Surrogate-model predictions for real and hypothetical materials (not simulated directly)

Bi (bismuth) (R3̄m), chromium dissolved at low concentration by ML-r²SCAN+rVV10 => heat of solution from its element 1.6 eV